Surrogate-model predictions

Within surrogate r2SCAN+rVV10, Nb2AlC(10-10)/Mo2C(101) is found to have a work of separation W_sep of 3.79 J m⁻².
Within surrogate r2SCAN+rVV10, TiO2(100) [P4_2/mnm]/NaF(100) is found to have a work of separation W_sep of 0.21 J m⁻².
Within surrogate r2SCAN+rVV10, RbLuS2(10-14)/RbLaO2(10-14) is found to have a work of separation W_sep of 0.65 J m⁻².
Within surrogate r2SCAN+rVV10, AuSn4(110)/Cu2SiSe3(010) (remark: this method failed a lab check: work of separation) is found to have a work of separation W_sep of 0.67 J m⁻².
Within surrogate r2SCAN+rVV10, NiAl(110) on Ni2B(101) (CuAl2 structure) (remark: this method has passed no lab check, and failed one on pairs that react) is found to have a work of separation W_sep of 3.98 J m⁻².
Within surrogate r2SCAN+rVV10, hexagonal C(0001)/RuP2(010) (remark: this method failed a lab check: work of separation) is found to have a work of separation W_sep of 0.37 J m⁻².
Hf2S(10-10)/Si(111) was studied in surrogate r2SCAN+rVV10 (remark: this method failed a lab check: work of separation), where its work of separation W_sep equals 2.32 J m⁻².
TaGe2(10-11)/hexagonal Co(10-10) was studied in surrogate r2SCAN+rVV10, where its work of separation W_sep equals 3.52 J m⁻².
Zr5Te4(100)/Li2PdO2(001) was studied in surrogate r2SCAN+rVV10 (remark: this method failed a lab check: work of separation), where its work of separation W_sep equals 0.56 J m⁻².
Within surrogate r2SCAN+rVV10, Zr(0001) on top of rock salt-structured KCl(110) (remark: this method failed a lab check: a work of adhesion's change between two substrates) is found to have a work of separation W_sep of 0.86 J m⁻².
MnSb(10-10)/V3B4(110) was studied in surrogate r2SCAN+rVV10, where its work of separation W_sep equals 2.58 J m⁻².
Within surrogate r2SCAN+rVV10, IrO2(101)/SrMg2As2(0001) (remark: this method failed a lab check: work of separation) is found to have a work of separation W_sep of 1.64 J m⁻².
Within surrogate r2SCAN+rVV10, F-43m GaP(110) on I-42m Cu2ZnGeSe4(001) is found to have a work of separation W_sep of 0.59 J m⁻².
Within surrogate r2SCAN+rVV10, Rb2Se3(110)/Si(111) is found to have a work of separation W_sep of 0.84 J m⁻².
Within surrogate r2SCAN+rVV10, Tc(10-10)/Ta3B2(111) is found to have a work of separation W_sep of 5.98 J m⁻².
Within surrogate r2SCAN+rVV10, Pt3Ge(101)/Mo5Si3(101) is found to have a work of separation W_sep of 3.91 J m⁻².